crystal & theory & remark & electron barrier [eV] \\
\hline
monolayer TiS3 on a Pd(111) electrode & ML-r2SCAN+rVV10 with HSE06 band edges & this method failed a lab check & 0.3 \\
monolayer Sb2Te3 on Sb(0001) & ML-r2SCAN+rVV10 with HSE06 band edges & this method failed a lab check & -0.2 \\
monolayer GeSe on a Zn(10-10) electrode & ML-r2SCAN+rVV10 with HSE06 band edges & this method failed a lab check & 0.9 \\
monolayer phosphorene on a TaN(100) electrode & ML-r2SCAN+rVV10 with HSE06 band edges & this method failed a lab check & 0.4 \\
monolayer ZrS2 on an IrO2(110) electrode & ML-r2SCAN+rVV10 with HSE06 band edges & this method failed a lab check & 0.9 \\
monolayer α-In2Se3 (octahedral In down) on 1T-TaSe2 & ML-r2SCAN+rVV10 with HSE06 band edges & this method failed a lab check & -0.1 \\
monolayer InSe on a PdTe2 electrode & ML-r2SCAN+rVV10 with HSE06 band edges & this method failed a lab check & 0.7 \\
monolayer InSe on NbN(100) & ML-r2SCAN+rVV10 with HSE06 band edges & this method failed a lab check & 0.3 \\
monolayer WSSe (Se side down) on a Cu(111) electrode & ML-r2SCAN+rVV10 with HSE06 band edges & this method failed a lab check & 0.8 \\
monolayer GaS on Mo(111) & ML-r2SCAN+rVV10 with HSE06 band edges & this method failed a lab check & 1.0 \\
monolayer ZrNCl on a Zn(0001) electrode & ML-r2SCAN+rVV10 with HSE06 band edges & this method failed a lab check & 0.2 \\
monolayer SnSe2 on a Bi(01-12) electrode & ML-r2SCAN+rVV10 with HSE06 band edges & this method failed a lab check & 0.1 \\
monolayer ZrS3 on a TiN(100) electrode & ML-r2SCAN+rVV10 with HSE06 band edges & this method failed a lab check & 0.2 \\
monolayer SnSe on an Ag(100) electrode & ML-r2SCAN+rVV10 with HSE06 band edges & this method failed a lab check & 0.6 \\
monolayer TiS3 on an As(0001) electrode & ML-r2SCAN+rVV10 with HSE06 band edges & this method failed a lab check & 0.3 \\
monolayer PtTe2 on a Ni(100) electrode & ML-r2SCAN+rVV10 with HSE06 band edges & this method failed a lab check & 1.0 \\
monolayer PtSe2 on a HfTe2 electrode & ML-r2SCAN+rVV10 with HSE06 band edges & this method failed a lab check & 0.8 \\
monolayer HfSe2 on an Au(111) electrode & ML-r2SCAN+rVV10 with HSE06 band edges & this method failed a lab check & 0.2 \\
monolayer SnS2 on a Pb(111) electrode & ML-r2SCAN+rVV10 with HSE06 band edges & this method failed a lab check & 0.2 \\
monolayer PdSe2 on a WSi2(110) electrode & ML-r2SCAN+rVV10 with HSE06 band edges & this method failed a lab check & 0.9 \\
monolayer GeS on NiAl(110) & ML-r2SCAN+rVV10 with HSE06 band edges & this method failed a lab check & 1.1 \\
monolayer ZrNCl on a Cd(0001) electrode & ML-r2SCAN+rVV10 with HSE06 band edges & this method failed a lab check & 0.1 \\
monolayer GaS on a MoSi2(110) electrode & ML-r2SCAN+rVV10 with HSE06 band edges & this method failed a lab check & 0.5 \\
monolayer Bi2Te3 on a Td-WTe2 electrode & ML-r2SCAN+rVV10 with HSE06 band edges & this method failed a lab check & -0.3 \\
monolayer α-In2Se3 (tetrahedral In down) on a Cu(100) electrode & ML-r2SCAN+rVV10 with HSE06 band edges & this method failed a lab check & 0.2 \\
monolayer Bi2Se3 on a Rh(111) electrode & ML-r2SCAN+rVV10 with HSE06 band edges & this method failed a lab check & -0.7 \\
monolayer SnS2 on an IrO2(110) electrode & ML-r2SCAN+rVV10 with HSE06 band edges & this method failed a lab check & 0.9 \\
monolayer α-In2Se3 (octahedral In down) on a TaSe2 electrode & ML-r2SCAN+rVV10 with HSE06 band edges & this method failed a lab check & 0.3 \\
monolayer ZrS3 on a TiSe2 electrode & ML-r2SCAN+rVV10 with HSE06 band edges & this method failed a lab check & 0.8 \\
monolayer ZrSe2 on a TaSe2 electrode & ML-r2SCAN+rVV10 with HSE06 band edges & this method failed a lab check & 0.6 \\
monolayer antimonene on a Tl(0001) electrode & ML-r2SCAN+rVV10 with HSE06 band edges & this method failed a lab check & 0.6 \\